Estimated by a model fitted to DFT

compound & theory & remark & result \\
\hline
P6$_3$/mmc zirconium(0001)/Pnma calcium stannate (010) interface & ML-estimated r2SCAN+rVV10 & this method failed a lab check: work of separation & separation work 5.05 J m-2 \\
P6$_3$/mmc carbon(0001)/C2/m Ni$_3$Sn$_4$(001) interface & ML-estimated r2SCAN+rVV10 & - & separation work 0.39 J m-2 \\
Fm-3m Pt(100) on C2/m MgV2O6(001) & ML-estimated r2SCAN+rVV10 & this method failed a lab check: work of separation & separation work 1.07 J m-2 \\
I4/mcm copper dialuminide (110)/F$\bar{4}$3m gallium antimonide (111)A interface & ML-estimated r2SCAN+rVV10 & this method failed a lab check: work of separation & separation work 1.56 J m-2 \\
AgMg(110) deposited on O-terminated PtCoO$_2$(01$\bar{1}$1) & ML-estimated r2SCAN+rVV10 & this method has passed no lab check, and failed one on pairs that react & ideal work of separation (W$_{sep}$) 2.55 J m-2 \\
Cmc21 SrBi2Ta2O9(100) on P-43m Cu3NbSe4(100) & ML-estimated r2SCAN+rVV10 & - & separation work 0.64 J m-2 \\
R$\bar{3}$c LaCuO$_3$(11$\bar{2}$0)/P2$_1$/c Pt$_5$Se$_4$(001) interface & ML-estimated r2SCAN+rVV10 & - & separation work 0.92 J m-2 \\
Pa$\bar{3}$ SrN$_2$O$_6$(100)/Cmce Bi$_2$TeO$_6$(010) interface & ML-estimated r2SCAN+rVV10 & - & separation work 0.65 J m-2 \\
P6$_3$/mmc rhenium(0001)/Im$\bar{3}$m tungsten(100) interface & ML-estimated r2SCAN+rVV10 & - & separation work 5.83 J m-2 \\
copper(111) deposited on niobium disilicide (0001) & ML-estimated r2SCAN+rVV10 & this method has passed no lab check, and failed one on pairs that react & ideal work of separation (W$_{sep}$) 3.32 J m-2 \\
Cmcm calcium sulfate (010)/P$\bar{3}$m1 Ge$_2$As$_2$Te$_5$(0001) interface & ML-estimated r2SCAN+rVV10 & - & separation work 0.22 J m-2 \\
I4/mmm SrGa$_4$(103)/P4/nbm BaAl$_2$Te$_4$(100) interface & ML-estimated r2SCAN+rVV10 & this method failed a lab check: work of separation & separation work 0.45 J m-2 \\
P63/mmc Nb4AlC3(0001) on P63/mmc BaNiO3(10-10) & ML-estimated r2SCAN+rVV10 & this method failed a lab check: work of separation & separation work 3.54 J m-2 \\
Pbcn ditungsten carbide (010)/Pm$\bar{3}$m nickel monoaluminide (111) interface & ML-estimated r2SCAN+rVV10 & - & separation work 4.78 J m-2 \\
R-3m RbLuSe2(10-14) on Immm Na2PtO2(001) & ML-estimated r2SCAN+rVV10 & - & separation work 0.87 J m-2 \\
Fm-3m ZrB12(111) on Fm-3m Co2MnAl(111) & ML-estimated r2SCAN+rVV10 & - & separation work 5.19 J m-2 \\